Surrogate-model predictions

a film of tetragonal Ti3Ge(101) on orthorhombic Ni2Ge(001) was studied in ML-predicted r2SCAN+rVV10, where its work of separation W_sep equals 4.16 J/m^2. a film of orthorhombic CuSbS2(001) on hexagonal AlN(0001)B was studied in ML-predicted r2SCAN+rVV10, where its work of separation W_sep equals 1.56 J/m^2. Pm-3m LaSn3(111) on P63/mmc V2AlC(0001) was studied in ML-predicted r2SCAN+rVV10, where its work of separation W_sep equals 3.22 J/m^2. Within ML-predicted r2SCAN+rVV10, a film of tetragonal Hf3Te2(001) on scheelite-type SrZnF4(001) (remark: this method failed a lab check: work of separation) is found to have a work of separation W_sep of 0.44 J/m^2. a film of orthorhombic ScSi(010) on tetragonal Y2BiO2(001) was studied in ML-predicted r2SCAN+rVV10, where its work of separation W_sep equals 1.69 J/m^2. Within ML-predicted r2SCAN+rVV10, a film of kagome CoSn(0001) on rosiaite-type PbSb2O6(11-20) (remark: this method failed a lab check: work of separation) is found to have a work of separation W_sep of 2.54 J/m^2. a film of cubic BaO(100) on stannite Cu2CdGeTe4(001) was studied in ML-predicted r2SCAN+rVV10, where its work of separation W_sep equals 0.65 J/m^2. the Sn-terminated Ti2SnC(0001)–Ag(111) interface was studied in ML-predicted r2SCAN+rVV10 (remark: this method has passed no lab check, and failed one on pairs that react), where its work of separation W_sep equals 1.77 J/m^2.